Estimates for ideal, clean interfaces

estimated r2SCAN+rVV10 predicts that Mo3B2(201) on Ni3Sn4(001) has an ideal work of separation (W_sep) of 2.81 J/m^2. estimated r2SCAN+rVV10 predicts that Pt2Si(100) on monoclinic Al2O3(100) (remark: this method failed a lab check: work of separation) has an ideal work of separation (W_sep) of 0.47 J/m^2. estimated r2SCAN+rVV10 predicts that Pm-3m Fe4N(100) on P6/mmm Li3N(10-10) (remark: this method failed a lab check: work of separation) has an ideal work of separation (W_sep) of 2.38 J/m^2. estimated r2SCAN+rVV10 gives P63/mmc Mg(10-10) on Fm-3m ZrB12(110) an ideal work of separation (W_sep) of 2.55 J/m^2. estimated r2SCAN+rVV10 gives Ta3AlC2(0001) on CoSi2(110) an ideal work of separation (W_sep) of 4.97 J/m^2. estimated r2SCAN+rVV10 predicts that Fm-3m TaC(100) on F-43m SiC(100) (remark: this method failed a lab check: work of separation) has an ideal work of separation (W_sep) of 3.52 J/m^2. estimated r2SCAN+rVV10 predicts that CuGaS2(110) on RbLuSe2(10-14) has an ideal work of separation (W_sep) of 0.49 J/m^2. estimated r2SCAN+rVV10 predicts that ZrGe(010) on DyH2(110) has an ideal work of separation (W_sep) of 2 J/m^2. estimated r2SCAN+rVV10 predicts that CuAu(101) on YF3(010) (β-YF3 structure) (remark: this method failed a lab check: a work of adhesion's change between two substrates) has a separation work of 0.38 J/m^2. estimated r2SCAN+rVV10 gives NiSi3P4(101) on trigonal GeO2(10-10) an ideal work of separation (W_sep) of 2.45 J/m^2. estimated r2SCAN+rVV10 predicts that RuAl(100) on Cs(100) has an ideal work of separation (W_sep) of 1.5 J/m^2. estimated r2SCAN+rVV10 predicts that ScPd3(111) on Ti3AlC(100) has an ideal work of separation (W_sep) of 3.29 J/m^2.